Estimated by a model fitted to DFT

Within ML-HSE06, a complex of the Fe interstitial and Ca substituting for Si at nearest-neighbour separation in orthorhombic Si2N2O is found to have a binding energy of the neutral pair of 4.13 eV.
Within ML-estimated HSE06, the nearest-neighbour pair of the Be-on-Zr substitution and Zn at a site normally held by Zr in monoclinic ZrO2 (space group P21/c) is found to have a neutral-state association energy of 1.51 eV.
Within ML-predicted HSE06, the Al_Zn-La_Zn complex in ZnTe (space group F-43m) is found to have a charge-neutral pair binding energy of -0.13 eV.
Within ML-estimated HSE06, the nearest-neighbour pair of a single Se atom replacing N and substitutional Nb on the Al site in wurtzite AlN (space group P63mc) is found to have a binding energy with pair and constituents neutral of 1.47 eV.
The nearest-neighbour pair of Al at a site normally held by Hf and an interstitial Hf atom in HfO2 (space group Pca21) was studied in surrogate HSE06, where its binding energy of the +2 complex equals 1.73 eV.
Within ML-HSE06 hybrid DFT, substitutional Se on the O site adjacent to an interstitial vanadium atom in corundum (Al2O3) is found to have an association energy (isolated defects minus complex) for Se_O^2+ + vanadium_i^3+ -> (Se_O-vanadium_i)^5+ of -1.48 eV.
Within estimated HSE06, substitutional Ge on the Si site paired with In at a site normally held by Si at nearest-neighbour distance in 4H-SiC (space group P63mc) is found to have a binding energy in the neutral charge state of -0.07 eV.
Within surrogate HSE06, the Si_C-F_i complex in C (space group Fd-3m) is found to have a fixed-charge binding energy (q = 0) of 0.55 eV.